Machine-learning estimates, not calculations

The 1NN complex of substitutional Zr on the La site with the Li-on-La substitution in hexagonal La2O3 was studied in ML-estimated HSE06, where its complex binding energy, Li_La(0) + Zr_La(+1) → Li_La–Zr_La(+1) equals 0.56 eV.